Learned estimates of DFT results for materials that may not exist (not simulated directly)

| compound | symmetry | method | μ0M [T] |
|---|---|---|---|
| SrCaCu2O4 | P4/mmm, tetragonal | ML-r²SCAN+U | 0.000 |
| Mn4AlSnSi | Cm, monoclinic | ML-r²SCAN | 0.004 |
| CuTi2VO6 | P2_13, cubic | ML-r²SCAN+rVV10 | 0.105 |
| Zn2Fe23OsN52 | P2/m, monoclinic | ML-r²SCANh | 0.012 |